Output of a DFT surrogate for known or invented materials (not calculations):

Within ML-r²SCANh, of the electrons alone, at long wavelengths, Mg₂CaGe₂O₇ (space group C2/c, #15) is found to have a refractive index n of 1.71. BaSi(AsO4)2 (space group R-3) was studied in ML-HSE, where its refractive index n equals 1.73. Bi3CuO6 (space group P2/m) was studied in ML-r²SCAN+U and HSE06, where its refractive index n equals 2.58. Within ML-r²SCAN, Al4Pd3O12 (space group P-1) is found to have a refractive index n of 2.56. BeSiO₃ (space group Ibam, #72) was studied in ML-r²SCAN, where its refractive index n equals 1.590. Within ML-HSE, V₈Sc₇MnO₃₂ (space group P1, #1) is found to have a refractive index n of 2.11. Within ML-r²SCANh, of the electrons alone, at long wavelengths, Sr₆CdHfB₆O₁₈ (space group R-3, #148) is found to have a refractive index n of 1.74. Sn₂RbK₉I₈Br₆ (space group P2₁2₁2₁, #19) was studied in ML-r²SCAN and r²SCAN+rVV10, where its refractive index n equals 1.82. Within ML-HSE, La2CF2 (space group P-3m1) is found to have a refractive index n of 2.46. Ca2VO4Br (space group Pbcm) was studied in ML-r²SCAN, where its refractive index n equals 1.87. AlZnBaF₇ (space group P2/c, #13) was studied in ML-HSE, where its refractive index n equals 1.483. CuBaAs₂O₇ (space group P-1, #2) was studied in ML-r²SCAN and HSE06, where its refractive index n equals 1.76. Within ML-r²SCANh, of the electrons alone, at long wavelengths, MgBe₃O₄ (space group Cmmm, #65) is found to have a refractive index n of 1.71. Within ML-r²SCANh, of the electrons alone, at long wavelengths, thulium phosphate (space group C2/c, #15) is found to have a refractive index n of 1.76. CoPbCaKSe₄ (space group R-3, #148) was studied in ML-r²SCAN, of the electrons alone, at long wavelengths, where its refractive index n equals 2.91. Within ML-HSE, Ba₆SeTe₅ (space group C2/m, #12) is found to have a refractive index n of 2.27. Within ML-r²SCAN, W₂HfBaO₆ (space group P1, #1) is found to have a refractive index n of 2.31. SrGe2P2 (space group P42mc) was studied in ML-r²SCAN, where its refractive index n equals 3.30. Al₂Pb₃S₆ (space group C2/m, #12) was studied in ML-r²SCAN, of the electrons alone, at long wavelengths, where its refractive index n equals 2.64. Within ML-HSE06, on the structure from r²SCAN+U, of the electrons alone, at long wavelengths, Gd₂Te₃O₁₂ (space group Pm, #6) is found to have a refractive index n of 1.83. Within ML-HSE, NaInTe2 (space group R-3m) is found to have a refractive index n of 2.95. CuBiTe₂ (space group Pnma, #62) was studied in ML-r²SCAN, where its refractive index n equals 4.47. Y4TiSi2O9F6 (space group Cmcm) was studied in ML-HSE, where its refractive index n equals 1.71. Cu₆H₁₅BrN₃AgO₃ (space group P-1, #2) was studied in ML-r²SCAN and r²SCAN+rVV10, where its refractive index n equals 1.96. sodium iron double molybdate (space group C2/c, #15) was studied in ML-r²SCAN+U and HSE06, where its refractive index n equals 1.87. CaK₄Ge₃O₉ (space group Ama2, #40) was studied in ML-HSE, where its refractive index n equals 1.621. Ga7O10 (space group R32) was studied in ML-r²SCAN and r²SCAN+rVV10, where its refractive index n equals 1.83. SbOF3 (space group P-1) was studied in ML-HSE, where its refractive index n equals 1.509. lithium orthoniobate (space group I4/mmm, #139) was studied in ML-r²SCAN+U and HSE06, where its refractive index n equals 2.05. Ag₂BaSiTe₂O₂ (space group C2, #5) was studied in ML-HSE, where its refractive index n equals 2.40. SrCa₃O₄ (space group Cmmm, #65) was studied in ML-r²SCANh, of the electrons alone, at long wavelengths, where its refractive index n equals 1.83. Sn₃Mg₆Li₆Te₂Se₁₃ (space group I-4, #82) was studied in ML-HSE, where its refractive index n equals 2.21.